Pb(NH<sub>3</sub>)<sub>2</sub>Br<sub>2</sub> (C2/m) by ML-r2SCAN+rVV10 shifted to the HSE06 gap -> long-wavelength refractive index 1.86
monoclinic PdPO<sub>2</sub> (P2<sub>1</sub>) by ML-r2SCAN+U+rVV10 shifted to the HSE06 gap -> long-wavelength refractive index 2.58
ZnMnTi(GeO4)3 (Cc) by ML-r2SCAN+U shifted to the HSE06 gap -> long-wavelength refractive index 2.05
triclinic C<sub>10</sub>H<sub>22</sub>PIr (P-1) by ML-r2SCAN+rVV10 shifted to the HSE06 gap -> long-wavelength refractive index 1.75
C2H8Cl3CuNO (P-1) by ML-r2SCAN+rVV10 shifted to the HSE06 gap -> long-wavelength refractive index 1.72
monoclinic W<sub>3</sub>HoLi<sub>3</sub>O<sub>12</sub> (C2) by ML-r2SCAN shifted to the HSE06 gap -> long-wavelength refractive index 2.06
triclinic Pt<sub>2</sub>Rb<sub>2</sub>CsSF<sub>18</sub> (P1) by ML-r2SCAN shifted to the HSE06 gap -> long-wavelength refractive index 1.66
monoclinic Mn<sub>4</sub>Zr<sub>4</sub>Li<sub>3</sub>KF<sub>28</sub> (P2<sub>1</sub>) by ML-r2SCAN+U shifted to the HSE06 gap -> long-wavelength refractive index 1.480
monoclinic lanthanum zirconate (P2<sub>1</sub>) by ML-r2SCAN shifted to the HSE06 gap -> long-wavelength refractive index 2.02
orthorhombic GeCrO<sub>4</sub> (Cmcm) by ML-r2SCAN shifted to the HSE06 gap -> long-wavelength refractive index 2.26
trigonal TiInMnF<sub>6</sub> (P-31c) by ML-r2SCAN+U shifted to the HSE06 gap -> long-wavelength refractive index 1.63
triclinic C<sub>12</sub>H<sub>12</sub>N<sub>2</sub>O<sub>8</sub>Mo (P-1) by ML-r2SCAN+rVV10 shifted to the HSE06 gap -> long-wavelength refractive index 1.83
Mg4Cd4Co9S17 (P-1) by ML-r2SCAN shifted to the HSE06 gap -> long-wavelength refractive index 2.48
orthorhombic GaSeI (Pca2<sub>1</sub>) by ML-r2SCAN+rVV10 shifted to the HSE06 gap -> long-wavelength refractive index 2.37
monoclinic YCeK<sub>2</sub>Se<sub>4</sub> (P2/m) by ML-r2SCAN+rVV10 shifted to the HSE06 gap -> long-wavelength refractive index 2.10
KAlTlIn2F12 (P312) by ML-r2SCAN shifted to the HSE06 gap -> long-wavelength refractive index 1.487
KHf2(AsO4)3 (R-3c) by ML-r2SCAN shifted to the HSE06 gap -> long-wavelength refractive index 1.67
Tl2ReF8 (Pnma) by ML-r2SCAN shifted to the HSE06 gap -> long-wavelength refractive index 1.70
monoclinic Rh<sub>2</sub>IrO<sub>4</sub>F (Cm) by ML-r2SCAN shifted to the HSE06 gap -> long-wavelength refractive index 2.98
monoclinic C<sub>13</sub>H<sub>21</sub>NO<sub>3</sub> (P2<sub>1</sub>) by ML-r2SCAN+rVV10 shifted to the HSE06 gap -> long-wavelength refractive index 1.62
triclinic B<sub>32</sub>H<sub>30</sub>Mn<sub>2</sub>N<sub>2</sub>Pd<sub>10</sub> (P-1) by ML-r2SCAN+rVV10 shifted to the HSE06 gap -> long-wavelength refractive index 2.37
monoclinic V<sub>2</sub>MnRbO<sub>7</sub> (C2) by ML-r2SCAN+U shifted to the HSE06 gap -> long-wavelength refractive index 2.02
orthorhombic PtNi<sub>2</sub>Al<sub>3</sub>F<sub>15</sub> (Cmc2<sub>1</sub>) by ML-r2SCAN shifted to the HSE06 gap -> long-wavelength refractive index 1.490
monoclinic C<sub>10</sub>H<sub>4</sub>Cl<sub>4</sub>N<sub>2</sub>O<sub>2</sub> (C2/c) by ML-r2SCAN+rVV10 shifted to the HSE06 gap -> long-wavelength refractive index 1.84
LiBCl4 (P2/m) by ML-r2SCAN+rVV10 shifted to the HSE06 gap -> long-wavelength refractive index 1.67
orthorhombic PbTl<sub>4</sub>I<sub>6</sub> (Pbam) by ML-r2SCAN shifted to the HSE06 gap with spin–orbit coupling -> long-wavelength refractive index 2.60
monoclinic Bi<sub>2</sub>Hf<sub>9</sub>Lu<sub>12</sub>CaSrO<sub>44</sub> (C2) by ML-r2SCAN shifted to the HSE06 gap -> long-wavelength refractive index 2.06
triclinic AgZr<sub>4</sub>Li<sub>3</sub>Rb<sub>4</sub>S<sub>12</sub> (P-1) by ML-r2SCAN+rVV10 shifted to the HSE06 gap -> long-wavelength refractive index 2.43
monoclinic C<sub>17</sub>H<sub>13</sub>MoO<sub>4</sub> (P2<sub>1</sub>) by ML-r2SCAN+rVV10 shifted to the HSE06 gap -> long-wavelength refractive index 1.95
Cs2NiPo2 (Ibam) by ML-r2SCAN+rVV10 shifted to the HSE06 gap -> long-wavelength refractive index 2.51
Ge3SiO4Se4 (P-4) by ML-r2SCAN shifted to the HSE06 gap -> long-wavelength refractive index 2.04
monoclinic Si<sub>7</sub>H<sub>15</sub>F<sub>6</sub>N<sub>2</sub>O<sub>2</sub>As (P2<sub>1</sub>) by ML-r2SCAN+rVV10 shifted to the HSE06 gap -> long-wavelength refractive index 1.577